# Approximate values from a learned model for known or invented materials

ML-r2SCAN+rVV10 gives a film of CuAl2(110) [I4/mcm] on TaON(11-1) [P2_1/c] (remark: this method failed a lab check) a work of separation of 1.7 J/m².